1. In0.1875Al0.375Ga0.4375As/Si1−xGex (x = 0.90625) heterojunction, strained to InP (001): ML-HSE06+SOC (remark: this method failed a lab check) VBM of In0.1875Al0.375Ga0.4375As relative to Si0.09375Ge0.90625 -0.72 eV
2. In0.3125Al0.625Ga0.0625As0.0625P0.9375/In0.0625Al0.9375P on GaP0.875Sb0.125(001): ML-HSE06+SOC (remark: this method failed a lab check) VBM of In0.3125Al0.625Ga0.0625As0.0625P0.9375 relative to In0.0625Al0.9375P 0.29 eV
3. AlAs1−xPx (x = 0.8125)/InxGa1−xP (x = 0.1875) heterojunction, strained to GaAs0.125P0.875 (001): ML-HSE06+SOC (remark: this method failed a lab check) VBM of AlAs0.1875P0.8125 relative to In0.1875Ga0.8125P -0.51 eV
4. InxAl1−xAs (x = 0.5625)/In0.375Al0.625As0.375Sb0.625 heterojunction, strained to InAs (001): ML-HSE06+SOC (remark: this method failed a lab check) VBM of In0.5625Al0.4375As relative to In0.375Al0.625As0.375Sb0.625 -0.32 eV
5. InxGa1−xP (x = 0.3125)/In0.4375Al0.125Ga0.4375As heterojunction, strained to GaP0.6875Sb0.3125 (001): ML-HSE06+SOC (remark: this method failed a lab check) VBM of In0.3125Ga0.6875P relative to In0.4375Al0.125Ga0.4375As -0.51 eV
6. In0.9375Ga0.0625As0.625P0.375/gallium arsenide heterojunction, strained to ZnSe (001): ML-HSE06+SOC (remark: this method failed a lab check) VBM of In0.9375Ga0.0625As0.625P0.375 relative to GaAs 0.13 eV
7. InxGa1−xSb (x = 0.5)/InxAl1−xAs (x = 0.6875) heterojunction, strained to Si (001): ML-HSE06+SOC (remark: this method failed a lab check) VBM of In0.5Ga0.5Sb relative to In0.6875Al0.3125As 1.23 eV
8. AlxGa1−xN (x = 0.5)/InxGa1−xN (x = 0.5625) heterojunction, strained to Al0.8125Ga0.1875N (0001): ML-HSE06+SOC (remark: this method failed a lab check) VBM of Al0.5Ga0.5N relative to In0.5625Ga0.4375N -0.98 eV